A Vac(Cd) center in Cd3 Te4 Zn1 (P3m1, #156) (at the defect's most favorable μ limit) was studied in ML-r2SCAN+rVV10 with HSE06 band edges (remark: further charges may be stable), where its defect formation energy E^f for a mid-gap Fermi level equals 0.85 eV.
Within ML-r2SCAN with HSE06 band edges, Ca on Zn's site in Zn8TeSe7 (F-43m) (in the growth that favours it most) (remark: further charges may be stable) is found to have a defect formation energy E^f for a mid-gap Fermi level of 1.03 eV.
Within ML-r2SCAN with HSE06 band edges, Li on Cd's site in LiCd3InS5 (P1) (in the growth that favours it most) (remark: further charges may be stable) is found to have a defect formation energy E^f for a mid-gap Fermi level of 0.40 eV.
A Se(Zn) center in Cs2 Se4 Zn3 (Ibam, #72) (at the defect's most favorable μ limit) was studied in ML-r2SCAN with HSE06 band edges (remark: further charges may be stable), where its defect formation energy E^f for a mid-gap Fermi level equals 1.41 eV.